About these data: all values are estimated by a machine-learned model of the named method and are neither calculated nor measured. Some random noise has been added.

Question: For a single Mn interstitial at the boundary between Si(111) and a film of Pt2Si (ThH2 type) (remark: an idealized interface), what is the best-site segregation energy in surrogate r2SCAN? Answer: -1.9 eV.
Going by surrogate HSE06, the capture energy (drop in energy on adding one neutral interstitial to the neutral cluster) for the defect in germanium made by adding the W_i defect to a vacancy with four P on neighbouring lattice sites should be 3.7 eV.
Result for the interface between Na(110) and TiSi2(001) (C54 structure) containing 1.3e15 O atoms per square centimetre (remark: this method has passed no lab check, and failed one on pairs that react), surrogate r2SCAN+rVV10 level, work of adhesion (energy per area to part the interface into relaxed surfaces, leaving the impurity where the energy is lower): 1.39 J/m2.
For one Hf atom in place of a host Sc atom paired with a single Te atom replacing O at nearest-neighbour distance in Sc2O3, the surrogate HSE06 defect binding energy (pair and separate parts all uncharged, positive means bound) is 0.0 eV.
[surrogate HSE06] The pairing energy (isolated neutral defects minus neutral pair, positive if bound) for the first-neighbour pair formed by the La_Ge substitutional defect and a single Sc atom replacing Ge in SiGe, ordered as zinc blende (the real alloy is random) is about 1.2 eV.
The surrogate r2SCAN data give the interfacial dopant segregation energy for the Fe interstitial at the interface between Y (hcp) and Ge(111) (remark: an idealized interface) as -2.3 eV.
With exchange and correlation described by surrogate HSE06, the neutral-state binding energy for the Si_O substitutional defect with a single Cr atom replacing Cu as its nearest neighbour in cuprite Cu2O is about 1.7 eV.
The surrogate HSE06 interstitial trapping energy for an interstitial Pd atom bound to the vacancy-centred GaV cluster in silicon (remark: all defects neutral) is 3.74 eV.
This section concerns V on Ge(001) with a substitutional Si atom at the interface (remark: an idealized interface), whose interface segregation energy (referenced to the dopant inside the semiconductor, negative if the best interface site attracts it) in surrogate r2SCAN is -0.2 eV.
The relaxed work of separation (impurity left on the energetically preferred surface) that surrogate r2SCAN assigns to the NiAl(110)/Ni2B(112) (CuAl2 structure) stack with an amount of Cl equivalent to 0.40 ML between the layers (remark: not checked against measurements) is 0.40 J/m2.
For the In(101)/zircon-type ScPO4(100) interface with H at a dose of 2.6e14 cm^-2 (remark: this method failed a lab check: a work of adhesion's change between two substrates), the impurity-modified work of separation expected from surrogate r2SCAN+rVV10 is 0.6 J/m2.
With exchange and correlation described by surrogate r2SCAN, the segregation energy for the Ir2Si/Si(111) interface with B at an interstitial site (remark: an idealized interface) is about -3.64 eV.
For the nearest-neighbour configuration of interstitial Ag and substitutional Bi on the Si site in SiGe, ordered as zinc blende (the real alloy is random) (remark: all defects neutral), we find the surrogate HSE06 binding energy to be 0.3 eV.
Property: neutral-pair binding energy; system: the nearest-neighbour pair of an interstitial B atom and an extra O atom between lattice sites in MgO; surrogate HSE06 value: 5.1 eV.
If you need the relaxed separation energy per unit area for the CuPd(110)/β-YF3-type YF3(001) boundary decorated with 0.57 ML of S (remark: this method failed a lab check: a work of adhesion's change between two substrates), surrogate r2SCAN+rVV10 gives 0.4 J/m².
Going by surrogate HSE06, the binding energy for the nearest-neighbour configuration of a single N interstitial and the Mg_Si substitutional defect in SiGe, ordered as zinc blende (the real alloy is random) (remark: all defects neutral) should be 1.4 eV.
In this work, the interfacial segregation energy (energy at the preferred interface site, taking the semiconductor interior as zero) for an interface between Y5Si3 and Ge(001) containing a substitutional Ga atom (remark: an idealized interface) at the surrogate r2SCAN level is -0.5 eV.
